Estimates from a network trained on simulations for possibly hypothetical materials (not simulated directly)

Compound, Space group, Functional, Highest plasma frequency [eV]
Ga3GeLa6, P2_1/m, ML-DFT-r2SCAN, 1.51
Ga4Na4Pt5, I4/m, ML-DFT-r2SCAN, 4.41
Sr2Mn8Nb3HPt11, P3m1, ML-DFT-r2SCAN, 2.50
In7La3Pd4, C2/m, ML-DFT-r2SCAN, 4.02
FeNb4Se20V3, Pm, ML-r2SCAN+rVV10, 2.25
N4Sc3Ta, P6_3/mmc, ML-DFT-r2SCAN, 1.19
AcGe4S8, R-3m, ML-DFT-r2SCAN, 2.59
Mg5Pd2Sr, Immm, ML-DFT-r2SCAN, 5.78